# Neural-network predictions for materials that may not exist (not first-principles results)

ML-r²SCAN+rVV10 run on amorphous 93GeO₂–7HfO₂ (mol%) (remark: a learned potential made the glass) finished: formation energy = -1.84 eV atom⁻¹
ML-r2SCAN run on O in the Mo matrix (T = 600 K) finished: grain-boundary segregation free energy ΔG_seg = -2.68 eV
ML-r2SCAN run on Zr₂TaN₄ (#12), V(N)[0] defect, N-rich limit finished: defect formation enthalpy ΔHf = 3.26 eV
an ML model of a dielectric-dependent hybrid+SOC run on SrSnO₃/KTaₓSb₁₋ₓO₃ (x = 0.5) heterostructure, coherently strained to (001)-oriented Ba₀.₅Ca₀.₅ZrO₃ (remark: this method failed a lab check) finished: conduction band offset of the second layer with respect to the first layer = 0.60 eV